W4ZnC2 (space group #63), (1 3 0) slab by an ML model of the study of adsorption in HSE06+D4 (starting from r2SCAN's structures) → E_ads(Cl) from HSE06+D4 -1.93 eV
BaNi2As2 (space group P4/nmm), (100) surface by ML-RPBE → E_ads(O) from RPBE -0.29 eV
Zr10O13 (space group #12), (0 1 0) slab by ML-DFT (r2SCAN) → hydrogen adsorption energy calculated with the r²SCAN functional -0.71 eV
MnNi4Pt (space group #65), (0 2 1) slab by ML-RPBE → E_ads(O) from RPBE -0.02 eV
RbTi3Te5 (space group #191), (0001) slab by an ML model of the study of adsorption in HSE06 (starting from r2SCAN's structures) → energy of adsorption of CO from the Heyd–Scuseria–Ernzerhof (HSE06) functional -0.24 eV
Ca2HfN2 (space group #166), (10-17) slab by an ML model of the study of adsorption in HSE06+D4 (starting from r2SCAN's structures) → HSE06-D4 adsorption energy of CO -1.80 eV
Zr2TcTe (space group #123), (1 1 0) slab by ML-DFT (r2SCAN) → r²SCAN adsorption energy of CO -2.50 eV
Y20Pa3HfZrAl15C32 (space group #8), (0 0 1) slab by an ML model of the study of adsorption in HSE06 (starting from r2SCAN+rVV10's structures) → Ead of S using HSE06 -2.57 eV